Neural-network predictions for real and hypothetical materials.

Calculations on the YB₁₂–F-terminated diamond(001) interface with ML-r2SCAN with HSE06 band edges (remark: this method failed a lab check) yield an electron barrier of 1.11 eV. With ML-r2SCAN+rVV10, we obtain for GeSe₈Sn₂Th (401̄) in #5 a surface energy of 0.41 J/m². Calculations on ILa₇LiO₃₂Ta₇ in #15 with ML-r²SCAN yield an estimated band gap of 3.46 eV. With ML-r²SCAN, we obtain for CoPdGa2 in P4/mmm a plasma frequency of 6.08 eV.